Compound; Method; Remark; Static dielectric constant
amorphous Hf65Ta22Al7Ni6 oxide; ML-r²SCAN; a learned potential made the glass; 18.3